# A fitted model's guesses for known or invented materials (not first-principles results)

| formula | space group | theory | remark | predicted energy gap [eV] |
|---|---|---|---|---|
| ordered K2.25Rb0.75V2BiO8 | P-1 | ML-DFT (r2SCAN) | - | 3.53 |
| Au1 C1 Hf2 | Cmcm | ML-DFT (r2SCAN) | - | 0.00 |
| As5 Mo1 Ni3 Sn6 | Pm-3m | ML-r2SCAN+rVV10 | - | 0.00 |
| Ga1 Li2 S4 Y1 | I-42m | ML-DFT (r2SCAN) | - | 2.48 |
| F1 Se1 Sr1 | C2/m | ML-r2SCAN+U | - | 2.05 |
| C2H3N3S | P2_1/c | ML-r2SCAN+rVV10 | - | 3.33 |
| Ba4 F6 O2 Pb2 S1 | P-3m1 | ML-DFT (r2SCAN) | - | 2.66 |
| Mg3Hf2 | R-3m | ML-DFT (r2SCAN) | - | 0.00 |
| Cs4 F10 Pa1 | C2/m | ML-DFT (r2SCAN) | - | 0.40 |
| Mn5 Na8 O14 | P-1 | ML-DFT (r2SCAN) | - | 1.91 |
| B10 Be1 C1 S2 | Cm | ML-r2SCAN+rVV10 | - | 2.29 |
| N1 Ra2 Sb1 Si2 W6 | Pmc2_1 | ML-DFT (r2SCAN) | - | 0.00 |
| La6Hf4Ti2Ag3 | P4/mbm | ML-DFT (r2SCAN) | - | 0.00 |
| As1 In1 La4 | C2/m | ML-DFT (r2SCAN) | - | 0.00 |
| Be1 Si1 Zn1 | P6_3/mmc | ML-DFT (r2SCAN) | - | 0.00 |
| Tb2Al | Pnma | ML-DFT (r2SCAN) | 4f levels left out | 0.00 |
| Li1 Mo2 O8 Tl3 | P-3m1 | ML-DFT (r2SCAN) | - | 3.76 |
| ordered SrPt2Sb0.5As1.5 | P-4m2 | ML-DFT (PBEsol) | - | 0.00 |
| Ba2 Ge2 Si1 | P2_1/m | ML-DFT (r2SCAN) | - | 0.00 |
| Ga4 Ir1 Zn1 | I4_1/amd | ML-DFT (r2SCAN) | - | 0.00 |
| Br6 Ca1 Cl6 Cr3 Fr1 Rb3 | R-3 | ML-r2SCAN+rVV10 | - | 0.37 |
| Cr1 O32 P8 Sb7 | Cm | ML-rev-vdW-DF2 | - | 1.71 |
| ordered NiSb0.25As0.75 | P-6m2 | ML-DFT (r2SCAN) | - | 0.00 |
| B3 O6 Sn1 | R3 | ML-DFT (r2SCAN) | - | 4.00 |